Surrogate-model predictions

According to surrogate HSE06, In on Al's site next to interstitial Cr in α-Al2O3 in R-3c (remark: shallow levels aren't counted) has a transition level above valence band (-1/-2) of 7.71 eV.
At the ML-HSE06 level, a Br–Mg defect pair (Br_O–Mg_Ti) in rutile TiO₂ shows a binding energy (positive if they attract) (Br_O(+3) + Mg_Ti(0) → Br_O–Mg_Ti(+3)) of 0.83 eV.
According to ML-predicted HSE06, substitutional Sn on the Si site paired with substitutional vanadium on the Si site in 4H-SiC has a binding energy (positive if they attract) (between neutral defects) of 0.09 eV.
At the ML-estimated HSE06 level, Ag on Ga's site next to Ti on Ga's site in wurtzite GaN in P63mc (remark: shallow levels aren't counted) shows a transition level above valence band (+1/0) of 0.46 eV.